Machine-learning estimates, not calculations

La(001) on Ta2Si(101) (CuAl2 structure)
functional: ML-estimated r2SCAN+rVV10
remark: this method has passed no lab check, and failed one on pairs that react
ideal work of separation: 2.61 J m⁻²

Y2BiO2(101) (I4/mmm) on IrGe(011) (Pnma)
functional: ML-estimated r2SCAN+rVV10
ideal work of separation: 1.51 J m⁻²